Formula & Symmetry & Case & Theory & Formation energy [eV] \\
\hline
La2VAgN & P4/mmm & neutral N vacancy, N-rich & ML-r2SCAN meta-GGA & 4.17 \\
GdLu2H3O3 & Pnma & neutral Gd vacancy, Gd-rich & ML-r2SCAN meta-GGA & 8.63 \\
trigonal Ba8Ti3Nb4O24 & #156 & neutral O vacancy defect (Vac_O), in the oxygen-rich limit & ML-r2SCAN meta-GGA & 5.27 \\
rhombohedral Ni3SiO5 & #148 & neutral O vacancy defect (Vac_O), in the oxygen-rich limit & ML-r2SCAN meta-GGA & 5.05 \\
Mn2ZnSnTe4 & I-42m & neutral Te vacancy, Te-rich & ML-r²SCAN+rVV10 & 2.56 \\
tetragonal Eu2BiO2 & #139 & neutral O vacancy defect (Vac_O), in the oxygen-rich limit & ML-r2SCAN meta-GGA & 5.26 \\
trigonal Al2SeO6 & #150 & neutral O vacancy defect (Vac_O), in the oxygen-rich limit & ML-r2SCAN meta-GGA & 2.71 \\
HgAl2Se4 & Fddd & neutral Al vacancy, Al-rich & ML-r2SCAN meta-GGA & 4.60 \\